Machine-learning estimates, not calculations

Formula & Symmetry & System & Method & Remark & ε(-1/-2) − E$_v$ [eV] \\
\hline
beta-silicon nitride & P6$_3$/m & pair made of substitutional beryllium on the silicon site and chromium at an interstitial site & ML-estimated HSE06 & shallow levels aren't counted & 5.12 \\